1. InP<sub>1−x</sub>Sb<sub>x</sub> (x = 0.125)/In<sub>x</sub>Al<sub>1−x</sub>As (x = 0.5625) interface, (001) orientation, at the in-plane lattice constant of InP: ML-HSE06+SOC (remark: this method failed a lab check) electron barrier from the first layer into the second 0.22 eV